Within ML-r2SCAN, amorphous La47Zr26Hf21Si6 oxide (remark: a learned potential made the glass) is found to have a static k value of 22. AlMo$_{4}$N$_{5}$ (P2$_{1}$2$_{1}$2, #18) was studied in ML-r2SCAN, where its predicted band-gap energy equals 0.0 eV. A substitutional Mn impurity at the Zn site (Mn$_{Zn}$) in Sr$_{9}$Cu$_{2}$Zn$_{4}$O$_{14}$ (C2/m, #12) was studied in ML-HSE06 (remark: further charges may be stable), where its (+/0) thermodynamic transition level above the valence band edge equals 1.7 eV. Within ML-r2SCAN+rVV10, the (01-18) surface plane of Ru$_{8}$O$_{3}$ (R-3m, #166) is found to have a work function φ of 4.9 eV. Fm-3m Li2S(111) on Pnma PbBr2(001) was studied in ML-r2SCAN+rVV10 (remark: this method failed a lab check), where its ideal work of separation (W$_{sep}$) equals 0.4 J m-2. Within ML-r2SCAN+rVV10 with HSE06 band edges, a Bi(0001)/Na$_{2}$O(111) stack is found to have a Schottky barrier Φ$_{n}$ of 2.5 eV. ordered Mg$_{0.2}$Zn$_{0.8}$Se (I-4, #82) was studied in ML-HSE06, where its optical dielectric constant equals 5.6. the Sb$_{2}$TeSe$_{2}$(0001)/SrH$_{2}$(001) interface was studied in ML-r2SCAN+rVV10 with HSE06 band edges, where its valence band discontinuity ΔE$_{v}$ (positive if higher in the film) equals 0.3 eV. Within ML-r2SCAN with HSE06's shift, amorphous Ge$_{34}$Te$_{34}$As$_{20}$Se$_{12}$ (remark: a learned potential made the glass; this method failed a lab check) is found to have a predicted E$_{Tauc}$ of 0.6 eV. Within ML-r2SCAN, Sr$_{3}$AlP$_{3}$ (Cmce, #64) (at a temperature of 300 K) is found to have a phonon thermal conductivity of the isotopically pure crystal of 2.3 W/(m·K). Within ML-r2SCAN+U, tavorite-type V(PO$_{4}$)F is found to have a bulk modulus K of 74 GPa. Within ML-r2SCAN, Ru alloyed with Pd (T = 650 K) is found to have a ΔG$_{seg}$ (bulk → GB) of -0.4 eV. An isolated Ge solute atom in Zr (P6$_{3}$/mmc, #194) was studied in ML-r2SCAN, where its ΔH$_{sol}$ (elemental solute reference) equals -1.1 eV. Within ML-r2SCAN+rVV10, amorphous In$_{2}$O$_{3}$-B$_{2}$O$_{3}$-MgO (molar ratio 35.8:30.8:33.3) (remark: a learned potential made the glass) is found to have a ΔE$_{form}$ of -2.3 eV per atom. Within ML-HSE06, Sr$_{7}$ZrN$_{6}$ (Pbcn, #60) is found to have a predicted band-gap energy of 2.1 eV. Within ML-r2SCAN+rVV10, Pm-3m Ba3SnO(100) on F-43m AlP(110) (remark: this method failed a lab check) is found to have an ideal work of separation (W$_{sep}$) of 1.3 J m-2. S on N's site in Ba(N3)2 (P21/m) was studied in ML-r2SCAN with HSE06 band edges (remark: further charges may be stable), where its (+/0) thermodynamic transition level above the valence band edge equals 2.1 eV. A neutral S vacancy (V$_{S}$) in UZr$_{4}$S$_{5}$ (I4/m, #87) (S-rich conditions) was studied in ML-r2SCAN, where its E$_{form}$ equals 4.2 eV. Within ML-r2SCAN, a neutral Hf vacancy (V$_{Hf}$) in Hf$_{3}$Cu$_{6}$Ga$_{5}$ (Immm, #71) (Hf-rich conditions) is found to have an E$_{form}$ of 2.6 eV. Ga$_{2}$AsP(001) covered by V$_{2}$C was studied in ML-r2SCAN, where its interfacial energy γ equals 1.3 J m-2. Within ML-r2SCAN, Ti$_{5}$Re$_{4}$Al (P4/m, #83) is found to have a predicted band-gap energy of 0.0 eV. Within ML-DD-RSH-CAM, a substitutional Cl impurity at the O site (Cl$_{O}$) in PdO$_{2}$ (Pnnm, #58) (remark: further charges may be stable) is found to have a (+/0) thermodynamic transition level above the valence band edge of 1.3 eV. LiFe$_{16}$P$_{2}$O$_{31}$ (I4$_{1}$22, #98) was studied in ML-HSE06, where its predicted band-gap energy equals 0.1 eV. Within ML-r2SCAN, LiCaAs (F-43m, #216) (at a temperature of 300 K) is found to have a phonon thermal conductivity of the isotopically pure crystal of 8 W/(m·K).